Estimated by a model fitted to DFT

{"formula": "P4/nmm ZrSiS(001) on I-4 Cu2ZnSnSe4(001)", "xc": "ML-predicted r2SCAN+rVV10", "remark": "this method failed a lab check: work of separation", "interfacial work of separation [J m-2]": 0.5}
{"formula": "Cmcm FeAl6(001) on I4/mcm Ni2B(101)", "xc": "ML-predicted r2SCAN+rVV10", "interfacial work of separation [J m-2]": 4.1}
{"formula": "LaRh(010) (Cmcm)/Co2Al9(001) (P21/c) stack", "xc": "ML-predicted r2SCAN+rVV10", "interfacial work of separation [J m-2]": 2}
{"formula": "BiTi8O7(010) (Cmmm)/LaB6(111) (Pm-3m) stack", "xc": "ML-predicted r2SCAN+rVV10", "interfacial work of separation [J m-2]": 1.1}
{"formula": "Im-3m Mo(110) on P42/mnm SnO2(101)", "xc": "ML-predicted r2SCAN+rVV10", "remark": "this method failed a lab check: work of separation", "interfacial work of separation [J m-2]": 3.7}
{"formula": "Fd-3m YPt2(110) on P2/c InTaO4(110)", "xc": "ML-predicted r2SCAN+rVV10", "remark": "this method failed a lab check: work of separation", "interfacial work of separation [J m-2]": 2.8}
{"formula": "ZrMo2(111) (Fd-3m)/YPt2(111) (Fd-3m) stack", "xc": "ML-predicted r2SCAN+rVV10", "interfacial work of separation [J m-2]": 5}
{"formula": "HoAs(100) (Fm-3m)/CuInS2(110) (I-42d) stack", "xc": "ML-predicted r2SCAN+rVV10", "remark": "this method failed a lab check: work of separation", "interfacial work of separation [J m-2]": 0.9}